Properties predicted by machine learning for possibly hypothetical materials (not first-principles results):

crystal; symmetry; system; functional; remark; result
Mn in Ir at 450 K; -; -; ML-DFT (r2SCAN); -; intergranular segregation free energy -0.18 eV
zinc (0001)/ML tin monosulfide junction; -; -; ML-r²SCAN+rVV10 with HSE06 band edges; this method failed a lab check; n-type SBH 0.89 eV
orthorhombic TlInSiF6; Pbcn; -; ML-DFT (r2SCAN); -; estimated band-gap energy 3.78 eV
triclinic Ca2Al3CrCd5Te4S9; P1; -; ML-DFT (r2SCAN); -; electron band mass 7.7 m_e
orthorhombic CaSbCuAu4; Cmmm; -; ML-DFT (r2SCAN); -; shear modulus of elasticity 21.0 GPa
cubic ordered Ba0.5Ca0.5Hf0.5Zr0.5O3; F-43m; -; ML-DFT (r2SCAN); without LO-TO splitting; maximum zone-center phonon frequency (no LO-TO splitting) 834 cm⁻¹
AuTa; P213; (100) surface; ML-DFT (r2SCAN); -; vacuum work function 4.51 eV
Pr5Tl3; I4/mcm; (112) surface; ML-DFT (r2SCAN); -; vacuum work function 3.07 eV